glassy Zr₀.₄Ti₀.₄₁Ta₀.₁₉O₂.₀₉₅ by ML-r2SCAN meta-GGA (remark: a learned potential made the glass) → static dielectric constant 24.7
Zr(0001) coating on Ta₃N₅(110) by ML-r²SCAN+rVV10 (remark: this method failed a lab check) → work of separation 3.29 J/m²
Rh(111) coating on MgSiN₂(100) by ML-r²SCAN+rVV10 with HSE06 band edges → electron barrier 3.46 eV
ScBiFe₂O₆(101) surface (I4/m), from the bulk band edges by ML-HSE06 hybrid DFT → ionization energy 5.55 eV
SrBe12Zn9BiO24 (P63) by ML-r²SCAN+U → mean electron mass 1.68 m_e
RuNiBa₂Si₂(001) surface (P4̄m2) by ML-r2SCAN meta-GGA → adsorption energy of F by r2SCAN -2.54 eV
MgAl2SnAs4 (I-42m), interstitial B by an ML model of the study of a defect (r²SCAN+rVV10, against HSE06's band edges) (remark: further charges may be stable) → defect's formation energy in mid-gap, under the growth that favours it 4.07 eV
Pca21 Bi2MoO6(100) on Fd-3m Si(100), fit 3 by ML-r²SCAN+rVV10 with HSE06 band edges → valence offset (film less substrate) -2.30 eV
Cr(110) coating on NaCl(110) by ML-r²SCAN+rVV10 (remark: this method failed a lab check) → work of separation 0.74 J/m²
AuCu₃Zn₉Al₇N₇(101̄2) surface (P6₃/mmc) by ML-DFT (PBEsol) → surface energy 1.36 J/m2
C₁₀H₁₄CdN₈O₂ (P1̄) by ML-r²SCAN+rVV10 → predicted band gap 4.41 eV
Mo(110) coating on NiGe(011) by ML-r²SCAN+rVV10 (remark: this method failed a lab check) → work of separation 3.47 J/m²
La4Sn8IrPdRh6 (Amm2) by ML-r2SCAN meta-GGA → predicted band gap 0.00 eV
Cd₂Y₃KCs₂Te₁₂ (P1̄) by ML-HSE06 hybrid DFT → electronic permittivity 7.13
wurtz-stannite MgCu₂SiS₄, interstitial H, at the chemical potential limit most favorable to the defect by ML-r²SCAN with HSE06 band edges (remark: further charges may be stable) → formation energy with Fermi level in mid gap 1.90 eV
GaP₀.₇₅As₀.₂₅/Ge heterojunction, coherently strained to (001)-oriented Al₀.₆₈₇₅Ga₀.₃₁₂₅P by ML-HSE06 with spin–orbit coupling (remark: this method failed a lab check) → electron barrier from the first layer into the second -0.26 eV
MoAl₅/Si(001), with segregated Ga by ML-r²SCAN with HSE06 band edges (remark: this method failed a lab check) → electron barrier 0.51 eV
diyttrium tritelluride (Fddd), Y vacancy diffusion, ion charge: 3, path: the easiest by ML-r²SCAN+rVV10 on a learned potential's paths → migration barrier 1.31 eV
Zn₂AgY (Cmcm) by ML-r2SCAN meta-GGA → predicted band gap 0.00 eV
cubic InSb(110)/fcc Cu(100) junction by ML-r²SCAN+rVV10 (remark: this method failed a lab check) → work of separation 1.69 J/m²
CaO₂C₂ (P4/mbm), neutral C vacancy, C-rich by ML-r2SCAN meta-GGA → defect formation energy 0.65 eV
In(001) contact to 1L h-BN by ML-r²SCAN+rVV10 → unrelaxed work of separation 0.28 J/m²
FeTlCs₂O₄ (I4̄) by ML-r²SCAN+U (remark: without LO-TO splitting) → top optical phonon 656 cm-1
MgAlSn2 (I4/mmm) by ML-r2SCAN meta-GGA → energy of formation 0.12 eV/atom
PbHg₂Ta₆B₃ (P6₃/mmc) by ML-r2SCAN meta-GGA → bulk modulus 168 GPa
TaCa₃Cs₄Br₉F₆ (P2₁) by ML-HSE06 hybrid DFT → electronic permittivity 2.59
VNi₂Ga/GaP(110) by ML-r²SCAN with HSE06 band edges (remark: this method failed a lab check) → electron barrier 1.16 eV
Sn₂NiLi₂ (I4₁/amd) by ML-r2SCAN meta-GGA → shear modulus 32.4 GPa
monolayer HfS2 on PdTe2 by ML-r²SCAN+rVV10 with HSE06 band edges (remark: this method failed a lab check) → electron barrier 0.29 eV
CuGa2 on GaN(10-10) by ML-r2SCAN meta-GGA → interface energy 1.11 J/m²
AlMgAsSe (Pmn2₁) by ML-r²SCAN+rVV10 → predicted band gap 2.46 eV
ScIr on GaSb(110) by ML-r²SCAN with HSE06 band edges (remark: this method failed a lab check) → electron barrier 0.23 eV